Values estimated by a neural network for known or invented materials

## amorphous Si50K26B24 oxide
ML-r2SCAN+rVV10 results
remark: a learned potential made the glass
E_form: -2.75 eV/atom

## amorphous P60B40 at 1.595 g/cm³
ML-r2SCAN+rVV10 results
remark: a learned potential made the glass
elastic modulus: 61 GPa

## Au1 Ge5 Pd4 Si20 Th2 Y12 (space group Fmmm)
ML-r2SCAN results
G: 58 GPa

## Cu1 Ga6 Ge3 Mo4 Rh5 (space group P1), (0 1 0) surface
ML-r2SCAN results
γ_surf: 1.67 J/m²

## LiAgZn2F8 (space group Cmmm)
ML-r2SCANh results
total (electronic + ionic) dielectric constant: 8.9

## Ba2 Mn1 Te3 (space group Cmcm), Te(Mn), at the allowed chemical potentials that minimize its formation energy
ML-r2SCAN with HSE06 band edges results
remark: further charges may be stable
defect formation enthalpy with the Fermi energy at midgap: 1.38 eV

## O3 Sb1 Sc1 (space group Pna21), migration of the Sc vacancy, ion charge: 2, path: the easiest
ML-r2SCAN on a learned potential's paths results
migration barrier E_m: 2.15 eV

## P42/mnm MoO2(100) on Pna21 CdP2(010)
ML-r2SCAN+rVV10 results
remark: this method failed a lab check
work of separation per unit area: 0.73 J/m²

## Ag3 Cs1 O16 Sr8 Tl4 (space group P3)
ML-r2SCAN results
remark: without LO-TO splitting
ω_max(Γ): 550 cm-1

## LiAlTe2 (space group I-42d), Si on Al's site
ML-r2SCAN+rVV10 with HSE06 band edges results
remark: further charges may be stable
trap level E_t − E_v (0/1-): 2.08 eV

## NbNi gate on ZrO2
ML-r2SCAN results
remark: a learned potential made the glass
unrelaxed work of separation: 3.05 J/m²

## Ni1 O1 (space group C2/c), (0 1 0) surface, from the bulk band edges
ML-HSE06 results
E_vac − E_VBM: 5.99 eV

## Be2Ga2SnO7 (space group Cmc21)
ML-r2SCAN results
predicted energy band gap: 3.22 eV

## Ir4 Mn3 V1 (space group Pmmm)
ML-r2SCAN results
heat of formation: -0.50 eV/atom

## V3Rh/InGaP2 (110) stack
ML-r2SCAN results
interfacial energy γ: 0.53 J/m²

## SrSnGe (space group P213)
ML-r2SCAN results
bulk modulus B: 40.8 GPa

## Ba2 Ge1 O4 (space group Pna21)
ML-r2SCAN+rVV10 results
G: 34.0 GPa

## Pt1 Zr1 (space group Pmma), Pt–Zr antisite pair, charge: 0
ML-r2SCAN results
formation energy of a close antisite pair: 3.16 eV

## C1 Ga1 Ti2 (space group P63/mmc)
ML-r2SCAN results
ρ(300 K): 14.4 μΩ·cm

## Ge27Se25S48 glass
ML-r2SCAN results
remark: a learned potential made the glass
ε_s: 6.08

## Br1 C2 Sc2 W1 (space group P-6m2)
ML-r2SCAN results
predicted energy band gap: 0.00 eV

## Al6 Fe1 Ga1 Sc4 (space group Pnma), (1 0 0) surface
ML-r2SCAN results
work function φ: 3.88 eV

## MoSi2-type OsAl2 (001) deposited on SiO2 (100) [P41212]
ML-r2SCAN+rVV10 with HSE06 band edges results
barrier height for holes going from OsAl2 to SiO2: 4.24 eV

## Re-doped Cu at 700 K
ML-r2SCAN results
grain boundary segregation free energy: -0.26 eV